{"formula": "quicklime (CaO)", "sg": "#225", "case": "O vacancy (V_O)", "xc": "ML-r2SCAN with HSE06 band edges", "remark": "further charges may be stable", "E(+/0) - E_VBM [eV]": 3.9}
{"formula": "Zn2Si2As3P", "sg": "C2", "case": "S on P's site", "xc": "ML-r2SCAN with HSE06 band edges", "remark": "further charges may be stable", "E(+/0) - E_VBM [eV]": 1.6}
{"formula": "dibarium trisilicate (Ba₂Si₃O₈)", "sg": "#14", "case": "P-on-O substitution (P_O)", "xc": "ML-r2SCAN with HSE06 band edges", "remark": "further charges may be stable", "E(+/0) - E_VBM [eV]": 2.3}
{"formula": "InZn₂PN₄", "sg": "#82", "case": "N on the In site (N_In)", "xc": "ML-r2SCAN with HSE06 band edges", "remark": "further charges may be stable", "E(+/0) - E_VBM [eV]": 1.2}
{"formula": "DyRbSe₂", "sg": "#166", "case": "Br-on-Se substitution (Br_Se)", "xc": "ML-HSE06 hybrid DFT", "remark": "further charges may be stable; 4f levels left out", "E(+/0) - E_VBM [eV]": 2.7}
{"formula": "ordered AlSb₀.₁₂₅As₀.₈₇₅", "sg": "#216", "case": "As self-interstitial (Asᵢ)", "xc": "ML-HSE06 hybrid DFT", "remark": "further charges may be stable", "E(+/0) - E_VBM [eV]": 0.7}
{"formula": "WGd₆O₁₂", "sg": "#148", "case": "Be-on-W substitution (Be_W)", "xc": "ML-HSE06 hybrid DFT", "remark": "further charges may be stable", "E(+/0) - E_VBM [eV]": 1.2}
{"formula": "In2O3", "sg": "Ia-3", "case": "Ni on In's site", "xc": "ML-HSE06 hybrid DFT", "remark": "further charges may be stable", "E(+/0) - E_VBM [eV]": 0.8}